Estimated by a model fitted to DFT

formula  method  remark  work of separation [J/m^2]
VIr3(111)/BaSi2O5(100) stack  ML-predicted r2SCAN+rVV10  this method failed a lab check: work of separation  0.4